CaRhTaSi (Imm2) | ML-r²SCAN | shear modulus of elasticity: 49 GPa
Cu₂MgHfO₄ (C2/m, #12) | ML-r2SCAN+U | shear modulus of elasticity: 47 GPa
Y₆In₂O (Fm-3m, #225) | ML-r²SCAN | shear modulus of elasticity: 35 GPa
ZrTiCo (Imma) | ML-r²SCAN | shear modulus of elasticity: 55 GPa